crystal & theory & result \\
\hline
GaSb0.3125As0.6875–Zn0.4375Cd0.4375Mg0.125Se heterointerface, strained to InP (001) & ML-HSE06+SOC & predicted band gap of Zn0.4375Cd0.4375Mg0.125Se 1.92 eV \\
Ga0.4375In0.5625As–In0.0625Al0.8125Ga0.125As0.4375P0.5625 heterointerface, strained to GaAs (001) & ML-HSE06+SOC & predicted band gap of In0.0625Al0.8125Ga0.125As0.4375P0.5625 1.91 eV \\
GaAs0.8125P0.1875/Ge on Zn0.3125Mg0.6875S(001) & ML-HSE06+SOC & predicted band gap of Ge 0.67 eV \\
GaAs–In0.0625Al0.25Ga0.6875As heterointerface, strained to Si (110) & ML-HSE06+SOC & predicted band gap of In0.0625Al0.25Ga0.6875As 1.04 eV \\
InP0.0625Sb0.9375/CdTe on CdTe(001) & ML-HSE06+SOC & predicted band gap of CdTe 1.24 eV \\
In0.375Ga0.625As/In0.5Ga0.5Sb on CdTe(001) & ML-HSE06+SOC & predicted band gap of In0.5Ga0.5Sb 0.167 eV \\
Ga0.25In0.75As–In0.125Al0.625Ga0.25As0.125P0.875 heterointerface, strained to GaAs (001) & ML-HSE06+SOC & predicted band gap of In0.125Al0.625Ga0.25As0.125P0.875 1.92 eV \\
Ge0.6875Si0.3125–Ge0.1875Si0.8125 heterointerface, strained to Si0.5Ge0.5 (001) & ML-HSE06+SOC & predicted band gap of Si0.8125Ge0.1875 0.85 eV \\
Ge0.625Si0.375–Ge0.9375Si0.0625 heterointerface, strained to GaAs (001) & ML-HSE06+SOC & predicted band gap of Si0.0625Ge0.9375 0.75 eV \\
In0.0625Al0.4375Ga0.5N–Ga0.75In0.25N heterointerface, strained to Mg0.0625Zn0.9375O (0001) & ML-HSE06+SOC & predicted band gap of In0.25Ga0.75N 2.27 eV \\
Ga0.5In0.5As–Al0.3125In0.6875P heterointerface, strained to Ge0.90625Sn0.09375 (110) & ML-HSE06+SOC & predicted band gap of In0.6875Al0.3125P 2.14 eV \\
Al0.375Ga0.625As0.5625Sb0.4375–Al0.1875In0.8125P heterointerface, strained to Al0.6875Ga0.3125As (001) & ML-HSE06+SOC & predicted band gap of In0.8125Al0.1875P 1.86 eV \\
Al0.6875Ga0.3125P0.25Sb0.75/AlP0.9375Sb0.0625 on InP(001) & ML-HSE06+SOC & predicted band gap of AlP0.9375Sb0.0625 1.26 eV \\
GaN/In0.0625Ga0.9375N on In0.375Al0.625N(10−10) & ML-HSE06+SOC & predicted band gap of In0.0625Ga0.9375N 2.80 eV \\
In0.625Al0.375As0.5P0.5/In0.5625Al0.4375P on In0.277Al0.723As(110) & ML-HSE06+SOC & predicted band gap of In0.5625Al0.4375P 2.13 eV \\
Ga0.6875In0.3125P–Ga0.75Al0.25As heterointerface, strained to Si0.5Ge0.5 (001) & ML-HSE06+SOC & predicted band gap of Al0.25Ga0.75As 1.60 eV \\